Predictions of a model fitted to DFT for known or invented materials:

With ML-r²SCAN+D4, we obtain for BiCu4Sb7Te16 (P31m) an estimated bandgap of 0.1 eV. With ML-r²SCAN with HSE06 band edges, we obtain for the Pr_{Zr} defect in Zr3N4 (I-43d) (remark: further charges may be stable; 4f levels left out) an acceptor ionization energy (0/-) of 0.0 eV. With ML-r2SCAN, we obtain for the (1-11) surface of SrHg(SO4)2 (P-1) an ionization potential of 7.7 eV. Calculations on Sb4ZnO9 (P2/c) with ML-r2SCAN yield a low-frequency dielectric constant of 16. Calculations on Rb8Li8SiSnO12 (P-1) with ML-r2SCAN yield a formation energy from the elements of -1.9 eV/atom. Calculations on ML GaS in contact with Zr(10-10) with ML-r²SCAN+rVV10 with HSE06 band edges (remark: this method failed a lab check) yield a φBn of 1.7 eV. With ML-r2SCAN, we obtain for Ga6Ca5O14 (P21/c) an isotropic average of the lattice thermal conductivity tensor at 300 K without isotopic disorder (phonon Boltzmann equation, r2SCAN meta-GGA) of 1.9 W m-1 K-1. Calculations on the In0.0625Al0.9375As0.6875P0.3125–In0.5625Ga0.4375P heterointerface grown on InAs(001) with ML-HSE06 + SOC (remark: this method failed a lab check) yield an Ec(In0.5625Ga0.4375P) - Ec(In0.0625Al0.9375As0.6875P0.3125) of -0.2 eV. With ML-r2SCAN, we obtain for a-SiO2/(Dy,Pa)Ox/a-HfO2 (Dy:Pa = 50:50 in the interlayer) (remark: a learned potential made the glass; this method failed a lab check; the HfO2 is largely crystalline) a Vth shift of -0.18 V. With ML-r2SCAN, we obtain for Gd2IrO6 (P2/c) (remark: without LO-TO splitting) a top zone-centre optical mode of 751 cm-1. Calculations on the (31-2) surface of KTeCl5 (Cc) with ML-r2SCAN yield an ionization potential of 7.2 eV. Calculations on melt-quenched amorphous Ta-H-C (36 at.% H and 15 at.% C, balance Ta, 1.970 g/cm3) with ML-r²SCAN+rVV10 (remark: a learned potential made the glass) yield an energy of formation of -0.1 eV/atom.